Estimates for ideal, clean interfaces

Ti3SiC2(0001) [P63/mmc] grown on YIr2(111) [Fd-3m]
functional: ML-estimated r2SCAN+rVV10
work of separation: 4.7 J m-2

CaO(100) [Fm-3m] grown on TiO2(101) [I41/amd]
functional: ML-estimated r2SCAN+rVV10
work of separation: 1.1 J m-2

Pm-3m YbPd(111) on Imm2 Cu2SnTe3(101)
functional: ML-estimated r2SCAN+rVV10
work of separation: 1.9 J m-2

WC(10-10) [P-6m2] grown on MgTa2O6(100) [P42/mnm]
functional: ML-estimated r2SCAN+rVV10
remark: this method failed a lab check: work of separation
work of separation: 0.9 J m-2

LaMg(100) [Pm-3m] grown on KAlF4(001) [P4/mbm]
functional: ML-estimated r2SCAN+rVV10
remark: this method failed a lab check: work of separation
work of separation: 0.1 J m-2

Pbcn W2C(101) on P63/mmc Ti(10-10)
functional: ML-estimated r2SCAN+rVV10
work of separation: 5.9 J m-2

Ni(100) [Fm-3m] grown on Hf3Ge(100) [P42/n]
functional: ML-estimated r2SCAN+rVV10
work of separation: 4.3 J m-2

P6/mmm SrPd5(0001) on Pm-3m TbHg(111)
functional: ML-estimated r2SCAN+rVV10
work of separation: 4 J m-2

TmIn3(100) [Pm-3m] grown on NbN(10-12) [P-6m2]
functional: ML-estimated r2SCAN+rVV10
work of separation: 3.1 J m-2

C(0001) [P63/mmc] grown on AgGaS2(110) [I-42d]
functional: ML-estimated r2SCAN+rVV10
remark: this method failed a lab check: work of separation
work of separation: 0.2 J m-2

KYS2(0001) [R-3m] grown on Sr4P2O(110) [I4/mmm]
functional: ML-estimated r2SCAN+rVV10
work of separation: 0.8 J m-2

R-3m RbTmS2(10-14) on P42/mnm GeO2(100)
functional: ML-estimated r2SCAN+rVV10
work of separation: 0.7 J m-2

Co(111) [Fm-3m] grown on K(110) [Im-3m]
functional: ML-estimated r2SCAN+rVV10
work of separation: 1.1 J m-2

BaMoO3(100) [Pm-3m] grown on LiAlSi(110) [F-43m]
functional: ML-estimated r2SCAN+rVV10
remark: this method failed a lab check: work of separation
work of separation: 1.6 J m-2

RhF3(01-12) [R-3c] grown on Ca2Ga2O5(010) [Ima2]
functional: ML-estimated r2SCAN+rVV10
work of separation: 2.2 J m-2

P63/mmc AlTi4N3(0001) on P4/mbm RbAlF4(100)
functional: ML-estimated r2SCAN+rVV10
remark: this method failed a lab check: work of separation
work of separation: 0.7 J m-2